Estimated by a model fitted to DFT

| Crystal | Functional | W_sep [J m-2] |
|---|---|---|
| cubic HoTe(100) on top of hexagonal Ti3SiC2(10-12) | ML-estimated r2SCAN+rVV10 | 1.57 |
| cubic Fe(111) on top of cubic Nb3Ge(111) | ML-estimated r2SCAN+rVV10 | 4.96 |
| hexagonal Co(10-10) on top of tetragonal Sn(110) | ML-estimated r2SCAN+rVV10 | 2.74 |
| tetragonal Mo5Si3(100) on top of cubic FeRh(100) | ML-estimated r2SCAN+rVV10 | 4.78 |